{"formula": "TaAlZnIr4Os4", "sg": "C2/m", "xc": "ML-DFT-r2SCAN", "interband ε2 (2 eV)": 32.6}
{"formula": "Sr2In3Pt2", "sg": "Pmc21", "xc": "ML-DFT-r2SCAN", "interband ε2 (2 eV)": 15.8}
{"formula": "Ga4Zn3IrSr2", "sg": "I-42m", "xc": "ML-DFT-r2SCAN", "interband ε2 (2 eV)": 14.3}
{"formula": "Sc18TiCu6NiIr3", "sg": "Pnma", "xc": "ML-DFT-r2SCAN", "interband ε2 (2 eV)": 17.9}
{"formula": "Sc6SiK2S3", "sg": "C2/m", "xc": "ML-DFT-r2SCAN", "interband ε2 (2 eV)": 8.5}
{"formula": "WPt2Al9Ta4Mg3", "sg": "Pnma", "xc": "ML-DFT-r2SCAN", "interband ε2 (2 eV)": 23.5}
{"formula": "Pd5SnAs", "sg": "P4/mmm", "xc": "ML-DFT-r2SCAN", "interband ε2 (2 eV)": 21.0}
{"formula": "AcIn2Al6", "sg": "P6/mmm", "xc": "ML-DFT-r2SCAN", "interband ε2 (2 eV)": 29.0}